ML-DFT (r2SCAN) gives the (130) surface of SnGeO4 (space group I-4) an ionization potential of 8.11 eV.
ML-DFT (r2SCAN) gives Ti3AlV2 (space group P63/mmc, no. 194) a room-temperature resistivity of 112 μΩ-cm.
ML-DFT (r2SCAN) gives the interface between Ta and InAlP2 (001) an interfacial energy σ of -0.18 J/m2.
ML-r2SCAN+rVV10 with HSE06 band edges gives RbCl (100) on top of BeO (11-20) a ΔE_v (RbCl relative to BeO) of 0.55 eV.